Surrogate-model predictions

{"formula": "Ni(111) on top of Bi(0001)", "xc": "ML-r2SCAN+rVV10", "ideal work of separation (W_sep) [J/m^2]": 1.37}
{"formula": "WB2(0001) on top of Rh(110)", "xc": "ML-r2SCAN+rVV10", "ideal work of separation (W_sep) [J/m^2]": 5.91}
{"formula": "PrCd(111) on top of WS2(0001)", "xc": "ML-r2SCAN+rVV10", "remark": "this method failed a lab check: work of separation", "ideal work of separation (W_sep) [J/m^2]": 1.18}
{"formula": "Fm-3m ScN(100) on R-3m TlSbTe2(10-14)", "xc": "ML-r2SCAN+rVV10", "ideal work of separation (W_sep) [J/m^2]": 0.6}
{"formula": "tetragonal MoO2(101) on top of Co2Si(001)", "xc": "ML-r2SCAN+rVV10", "ideal work of separation (W_sep) [J/m^2]": 2.44}
{"formula": "Sr2Nb2O7(010) on top of DyCl3(001)", "xc": "ML-r2SCAN+rVV10", "ideal work of separation (W_sep) [J/m^2]": 0.28}
{"formula": "MgPd(100) on top of YGa2(10-11)", "xc": "ML-r2SCAN+rVV10", "ideal work of separation (W_sep) [J/m^2]": 2.89}
{"formula": "CaF2(110) on top of Ag2MoO4(110)", "xc": "ML-r2SCAN+rVV10", "ideal work of separation (W_sep) [J/m^2]": 0.65}
{"formula": "Ti3Al(10-10) on top of TaP(001)", "xc": "ML-r2SCAN+rVV10", "ideal work of separation (W_sep) [J/m^2]": 4.73}
{"formula": "WP2(010) on top of RbBr(100)", "xc": "ML-r2SCAN+rVV10", "remark": "this method failed a lab check: work of separation", "ideal work of separation (W_sep) [J/m^2]": 0.28}
{"formula": "Fd-3m HfMo2(110) on Cmcm YGe3(010)", "xc": "ML-r2SCAN+rVV10", "ideal work of separation (W_sep) [J/m^2]": 4.35}
{"formula": "Zr5Te6(11-20) on top of Nb4N5(001)", "xc": "ML-r2SCAN+rVV10", "ideal work of separation (W_sep) [J/m^2]": 1.85}
{"formula": "monoclinic MoO2(10-1) on top of CoSn2(100)", "xc": "ML-r2SCAN+rVV10", "ideal work of separation (W_sep) [J/m^2]": 0.81}
{"formula": "cubic TaN(100) on top of Ni3N(11-21)", "xc": "ML-r2SCAN+rVV10", "ideal work of separation (W_sep) [J/m^2]": 3.39}
{"formula": "CoAl(110) on top of BaSiF6(11-20)", "xc": "ML-r2SCAN+rVV10", "remark": "this method failed a lab check: work of separation", "ideal work of separation (W_sep) [J/m^2]": 0.39}
{"formula": "interface between W(110) and Pd-terminated PdCoO2(0001)", "xc": "ML-r2SCAN+rVV10", "remark": "this method has passed no lab check, and failed one on pairs that react", "separation work [J/m^2]": 6.04}